ML-r²SCAN gives glassy niobium barium silicon calcium oxide (Nb0.59Ba0.21Si0.12Ca0.08O2.005) (remark: a learned potential made the glass) a static dielectric constant of 16.

ML-r²SCAN gives the interface between Cr3Ti and amorphous Al2O3 (remark: a learned potential made the glass; this method failed a lab check) an effective work function of 3.9 eV.

ML-HSE06 gives the (001) surface of Sn2Si2As3P [No. 5] (from the bulk band edges) an ionization potential of 4.8 eV.

ML-r2SCAN+rVV10 gives orthorhombic Sr2Ta2O7(010)/orthorhombic BaAg2(011) (remark: this method failed a lab check) a work of separation of 1.0 J/m².

ML-r2SCAN+rVV10 with HSE06 band edges predicts that the anatase-type TiO2(101)/Sb(0001) interface has an electron barrier of 0.3 eV.

ML-r2SCAN+rVV10 with HSE06 band edges gives 1L-PbI2/TaN(100) (remark: this method failed a lab check) an electron barrier of 0.5 eV.

ML-r2SCAN+rVV10 predicts that amorphous Hf57N43 oxide (remark: a learned potential made the glass) has a Young's modulus of 97 GPa.

ML-r2SCAN+rVV10 with HSE06 band edges predicts that orthorhombic SrCaSi(100)/rhombohedral Bi2Te3(0001) has a valence offset (film less substrate) of 0.9 eV.

ML-r2SCAN+rVV10 predicts that 1L-TiS3/Ni(100) has a unrelaxed work of separation of 3.4 J/m².

ML-r2SCAN+rVV10 predicts that C9H10Cl2CuN2 [No. 2] has an estimated band gap of 1.4 eV.

ML-HSE06 predicts that Be36C36PN71 [No. 42] has an estimated band gap of 4.1 eV.

ML-r2SCAN+rVV10 predicts that amorphous Sn83Ge15Zn2 oxide (remark: a learned potential made the glass) has a density of 6.3 g/cm³.

ML-r2SCAN+rVV10 predicts that monolayer GeS on IrTe2 has a unrelaxed work of separation of 0.3 J/m².

an ML model of the study of adsorption in HSE06+D4 (starting from r2SCAN's structures) predicts that the (111) surface of ordered Mg0.75Cd0.25Se [No. 215] has an adsorption energy of CO by HSE06+D4 of -0.6 eV.

ML-r²SCAN predicts that ScHf4YN4 [No. 25] has an estimated band gap of 0.0 eV.

ML-r²SCAN gives CrNaO3Cl [No. 14] (remark: without LO-TO splitting) a highest zone-center phonon frequency of 1037 cm⁻¹.

ML-r2SCAN with hybrid band edges predicts that amorphous Si0.9Y0.1O1.95 on 4H-SiC (remark: a learned potential made the glass; this method failed a lab check) has an electron barrier of 2.7 eV.

ML-r2SCAN+rVV10 gives ZrInCuTe4 [No. 63] an estimated band gap of 0.0 eV.

ML-r2SCAN with HSE06's shift predicts that glassy Se-Sb-Te (34 at.% Sb and 3 at.% Te, balance Se) (remark: a learned potential made the glass; this method failed a lab check) has an estimated Tauc gap of 1.2 eV.

ML-r²SCAN gives the (100) surface of YKCs2H6 [No. 123] an ionization potential of 3.9 eV.

ML-r2SCAN with HSE06 band edges predicts that Sm on In's site in InGa3O6 [P-1] (in the growth that favours it most) (remark: further charges may be stable) has a formation energy with Fermi level in mid gap of 1.2 eV.

ML-r2SCAN+rVV10 gives Li3SiS4 [No. 31] a plasma frequency of 1.7 eV.

ML-r²SCAN predicts that Tm4Cr4Se3S9 [Fm-3] has a bulk modulus of 79 GPa.

ML-r²SCAN gives SiO2/HfO2 (amorphous, oxide dipole layer with Y/Gd = 75/25) (remark: a learned potential made the glass; this method failed a lab check; the HfO2 is largely crystalline) a threshold shift of -0.41 V.

ML-HSE06 with spin–orbit coupling gives the ZnO/Mg0.375Cd0.0625Zn0.5625O heterojunction on Cd0.125Zn0.875O(0001) (remark: this method failed a lab check) an electron barrier from the first layer into the second of 0.3 eV.

ML-r2SCAN+rVV10 predicts that cubic ScAl3(100)/monoclinic MgWO4(010) (remark: this method failed a lab check) has a work of separation of 1.1 J/m².

ML-r2SCAN+rVV10 gives SrCuInSe3 [P21/m] a bulk modulus of 54 GPa.

ML-r²SCAN predicts that a dilute solid solution of gallium in Ir (iridium) [No. 225] has a heat of solution from its element of -0.5 eV.

ML-HSE06 predicts that the (001) surface of ThKCsBr6 [No. 14] (from the bulk band edges) has an ionization potential of 7.2 eV.

ML-r2SCAN+rVV10 predicts that amorphous C80Ge13Ti7 oxide (remark: a learned potential made the glass) has a density of 3.0 g/cm³.

ML-r²SCAN predicts that MnGe5Au2 [No. 25] has a formation energy of 0.1 eV per atom.

ML-r2SCAN with HSE06 band edges predicts that Ge(110) contacted by TaPt3 (remark: this method failed a lab check) has an electron barrier of 0.6 eV.